Surrogate-model predictions

Compound; Symmetry; Case; Theory; Remark; Result
monoclinic HfO2; P21/c; W on Hf's site next to interstitial vanadium (V, which isn't a vacancy); ML-estimated HSE06; shallow levels aren't counted; transition level above valence band (+4/+3) 2.18 eV
β-Si3N4; -; Zr_{Si}-O_{i} associate; ML-HSE06; -; binding energy (positive if they attract) (Fermi level at mid-gap) 1.25 eV
4H-SiC; -; F_{C}-Co_{i} associate; ML-predicted HSE06; -; binding energy (positive if they attract) (between neutral defects) 2.41 eV
wurtzite GaN; P6_3mc, No. 186; Va_{Ga}-mediated Re_{Ga} diffusion, 1+ charge state; ML-predicted HSE06; -; migration barrier 2.93 eV
diamond cubic Si; -; Ag_{Si}-Si_{i} associate; estimated HSE06; -; binding energy (positive if they attract) (Ag_Si(0) + Si_i(+1) → Ag_Si–Si_i(+1)) 3.14 eV
wurtzite AlN; P63mc; O on N's site next to interstitial Ni; ML-HSE06; -; binding energy (positive if they attract) (O_N(+1) + Ni_i(+2) → O_N–Ni_i(+3)) -1.62 eV
α-quartz SiO2; -; Va_{Si}-Cu_{i} associate; ML-estimated HSE06; -; binding energy (positive if they attract) (v_Si(-3) + Cu_i(+1) → v_Si–Cu_i(-2)) 5.61 eV
rutile GeO2; P4_2/mnm, No. 136; Lu_{Ge}-Sr_{Ge} associate; ML-estimated HSE06; -; binding energy (positive if they attract) (between neutral defects) 1.14 eV
HfZrO4; Pc; interstitial C next to interstitial F, an ordered alloy; ML-HSE06; shallow levels aren't counted; transition level above valence band (-1/-3) 3.83 eV
monoclinic ZrO2; P2_1/c, No. 14; Si_{O}-Sn_{Zr} associate; estimated HSE06; -; binding energy (positive if they attract) (between neutral defects) 1.12 eV
θ-Al2O3; C2/m; C on Al's site next to interstitial Cl; ML-HSE06; shallow levels aren't counted; transition level above valence band (0/-2) 5.36 eV
2H-WSe2; -; Be_{W}-Va_{Se} associate; estimated HSE06; -; binding energy (positive if they attract) (Fermi level at the conduction band's bottom) 0.23 eV